The following values are all machine-learning estimates of the named functional's results, rather than calculations or measurements. Some random noise has been added.

The predicted binding energy (cost of moving the two defects far apart, all species neutral) for the Si_As substitutional defect next to interstitial O in GaAs, using ML-predicted HSE06, is 1.0 eV.
At the ML-predicted r2SCAN level, the impurity-modified work of separation for the AgMg(110)-on-bixbyite-type In2O3(110) interface carrying Cl at 0.17 monolayer coverage (remark: not checked against measurements) is about 1.52 J/m².
The table lists the ML-predicted r2SCAN+rVV10 separation energy per unit area (after relaxation, impurity kept on the side that minimizes the energy) for the TiAl(101)/rock salt-type LiCl(110) interface after the addition of 10.0 atoms/nm² of N (remark: this method failed a lab check: a work of adhesion's change between two substrates) as 0.7 J/m².
ML-predicted r2SCAN+rVV10 predicts the relaxed work of separation (impurity left on the energetically preferred surface) for Cu(001)/C40-type TaSi2(0001) with O at 9.3 atoms per nm² between film and substrate (remark: this method has passed no lab check, and failed one on pairs that react) to be 1.27 J/m2.
The predicted pair dissociation energy (energy needed to split the neutral pair into isolated neutral defects) for a complex of Sr on a host lattice site and the Na_i defect at nearest-neighbour separation in silicon, using ML-predicted HSE06, is 2.2 eV.
With exchange and correlation described by ML-predicted HSE06, the binding energy (cost of moving the two defects far apart, all species neutral) for vanadium occupying one Ca site with the V_F defect as its nearest neighbour in CaF2 is 0.73 eV.
Applied to the B-on-Ge substitution at the plane of contact between In and Ge(110) (remark: an idealized interface), ML-predicted r2SCAN gives the dopant segregation energy as -0.28 eV.
ML-predicted HSE06 puts the neutral binding energy (referenced to the two isolated neutral defects, positive if pairing is favoured) for a complex of an interstitial Ni atom and an interstitial Cr atom at nearest-neighbour separation in zircon, ZrSiO4 at about 1.1 eV.
